Values estimated by a neural network for materials that may not exist

Compound, Symmetry, Theory, Result
Na4Np3VSi8, No. 166, ML-DFT-r2SCAN, predicted band gap with SOC 0.00 eV
Sc2Ti2BeCu2Ru, No. 69, ML-DFT-r2SCAN, λ at the reflectance dip 443 nm